Estimates for ideal, clean interfaces

Al (111)/MgAl₂O₄ (001) (spinel type) was studied in ML-estimated r2SCAN+rVV10 (remark: this method failed a lab check: a work of adhesion's change between two substrates), where its interface separation energy equals 0.48 J m-2.
Within ML-estimated r2SCAN+rVV10, Fm3̄m PrH₂ (111) deposited on R3̄m RbLuSe₂ (0001) (remark: this method failed a lab check: work of separation) is found to have a work of separation per unit area of 0.2 J m-2.
Within ML-estimated r2SCAN+rVV10, P4/mbm Ta₃B₂ (111) deposited on Cmcm Nb₂B₃ (010) is found to have a work of separation per unit area of 4.65 J m-2.
Within ML-estimated r2SCAN+rVV10, R3̄m CdCl₂ (0001) deposited on Fm3̄m RbBr (100) is found to have a work of separation per unit area of 0.16 J m-2.